ML-r²SCAN predicts that ScNiP (P63/mmc) has a lowest bare plasma energy over all polarisations of 3.70 eV. ML-r²SCAN gives Ca3La10Al2Ag3Au2 (Fmmm) a 66 component of the elastic stiffness tensor in Voigt notation of 19.7 GPa. ML-HSE06+SOC gives the junction between ZnCdSe (87.5% Zn) and Zn0.75Mg0.25S0.375Se0.625 (substrate: ZnSe(110)) an estimated band gap E_g of Zn0.75Mg0.25S0.375Se0.625 of 2.73 eV. ML-r2SCAN+rVV10, against HSE06's band edges predicts that a vanadium-for-silicon substitution in ordered MgSn0.5Si0.5N2 (Pc) has a deepest defect transition level, from the nearer of the VBM and CBM of 1.14 eV.